Machine-learning estimates for known or invented materials

[ML-r²SCAN+rVV10 with HSE06 band edges] Ir(111) [Fm-3m]/Mg2Ge(111) [Fm-3m] contact (remark: this method failed a lab check): electron barrier = 0.0 eV
[ML-r²SCAN+rVV10 with HSE06 band edges] Cr(110) [Im-3m]/Y2SiO5(10-1) [C2/c] contact (remark: this method failed a lab check): electron barrier = 1.9 eV
[ML-r²SCAN+rVV10 with HSE06 band edges] Cs(110) [Im-3m]/RbAlF4(001) [P4/mbm] contact (remark: this method failed a lab check): electron barrier = 2.2 eV
[ML-r²SCAN+rVV10 with HSE06 band edges] Pd(111) [Fm-3m]/CdF2(111) [Fm-3m] contact (remark: this method failed a lab check): electron barrier = 1.0 eV